Machine-learning estimates, not calculations

[ML-predicted r2SCAN+rVV10] Pnma Co2Si(001) on P63/mmc MoSe2(0001) (remark: this method failed a lab check: work of separation): W_sep = 0.9 J/m²